Surrogate-model predictions for real and hypothetical materials (not first-principles results).

Ca2GeTe3 (Immm) by ML-r2SCAN+rVV10 shifted to the HSE06 gap → long-wavelength Δn 0.8
Pt6Si23 (Fm-3m) by ML-r²SCAN → solar absorptance at zero transmittance 49 %